Machine-learning estimates, not calculations

- wurtzite GaN, complex of Y in place of one Ga atom and a F_i interstitial: surrogate HSE06 complex binding energy, Y_Ga(0) + F_i(0) → Y_Ga–F_i(0) 0.71 eV
- HfZrO4 in Pc, C at a site normally held by Hf in the first coordination shell of Na on the Hf sublattice, an ordered alloy: surrogate HSE06 binding energy at E_F = mid-gap 0.97 eV
- crystalline InGaZnO4, with Ga and Zn ordered in rows, Nb_Zn-Ta_In pair: ML-HSE06 defect-pair binding energy for Nb_Zn(+3) + Ta_In(+2) → Nb_Zn–Ta_In(+5) -1.34 eV
- diamond cubic Si in Fd-3m, complex of Sb in place of one Si atom and a Na_i interstitial: ML-estimated HSE06 binding energy (positive if they attract) (Fermi level at mid-gap) -0.39 eV
- monoclinic HfO2, Zr on Hf's site next to interstitial H: ML-predicted HSE06 charge-neutral pair binding energy 0.21 eV
- alpha-quartz SiO2 in P3221, P on the Si site beside K on the Si site: ML-HSE06 energy released by the reaction K_Si(-2) + P_Si(+1) → K_Si–P_Si(-1) 2.65 eV
- cubic BN, Na on B's site next to Si on B's site: ML-predicted HSE06 charge-neutral pair binding energy 5.42 eV
- wurtzite AlN, Mo in place of one Al atom next to a Si_N substitution: surrogate HSE06 binding energy at E_F = the conduction band's bottom 0.54 eV
- rutile SnO2 in P42/mnm, C_O substitution next to a Li_i interstitial: ML-estimated HSE06 binding energy (positive if they attract) (Fermi level at mid-gap) -0.54 eV
- 4H-SiC, nearest-neighbor pair of a Fe interstitial and I substituting for Si: estimated HSE06 neutral-state association energy 1.08 eV
- diamond, germanium on the carbon site paired with an extra, interstitial chromium atom: estimated HSE06 binding energy associated with Ge_C(0) + Cr_i(+2) → Ge_C–Cr_i(+2) 0.4 eV
- hexagonal La2O3 in P-3m1, F on the O site next to a Fe_i interstitial: ML-HSE06 binding energy (positive if they attract) (F_O(+1) + Fe_i(+3) → F_O–Fe_i(+4)) -0.42 eV
- alpha-Al2O3 in R-3c, Ta on Al's site next to interstitial Cu: ML-predicted HSE06 binding energy (positive if they attract) (Ta_Al(+1) + Cu_i(+1) → Ta_Al–Cu_i(+2)) 0.15 eV
- monoclinic ZrO2 in P21/c, Fe on Zr's site next to W on Zr's site: estimated HSE06 binding energy (positive if they attract) (Fe_Zr(-1) + W_Zr(+2) → Fe_Zr–W_Zr(+1)) 0.53 eV